A fitted model's guesses for real and hypothetical materials

formula; space group; system; functional; result
NbF4; Cmc21; -; ML-r2SCAN+rVV10; valence-band hole effective mass 8.5 mₑ
Ba3Al6W2Se15S4; #2; -; ML-r2SCAN+rVV10, without spin-orbit coupling, averaged at 300 K, over all directions; mean hole effective mass mh* 3.9 mₑ
BaSiP2; C2/c; -; ML-r2SCAN; valence-band hole effective mass 1.51 mₑ
Sr4Ca2SiGe2S12; #62; -; ML-r2SCAN+rVV10, averaged at 300 K; mean hole effective mass mh* 2.52 mₑ
OsAs4O12; #15; -; ML-r2SCAN+U; valence-band hole effective mass 6.9 mₑ
UPaBi6N8O8; #1; -; ML-r2SCAN+rVV10; valence-band hole effective mass 2.33 mₑ
Dion–Jacobson perovskite RbSr2Nb3O10; -; -; ML-r2SCAN; valence-band hole effective mass 3.11 mₑ
Y3AsTe3; P63/m; -; ML-HSE06 + SOC; valence-band hole effective mass 0.37 mₑ
Y3Te2Pb2O12; #8; -; ML-r2SCAN; valence-band hole effective mass 4.2 mₑ
Sr2Er2O5; #14; -; ML-r2SCAN; valence-band hole effective mass 2.96 mₑ
K2SmN2S7; C2; -; ML-r2SCAN+rVV10; valence-band hole effective mass 2.37 mₑ
C16H11Cl4CsO6; #2; carriers: both; ML-HSE06 with spin-orbit coupling where it matters, averaged at 300 K, over all directions; average effective mass of holes with the HSE06 hybrid functional 10.9 mₑ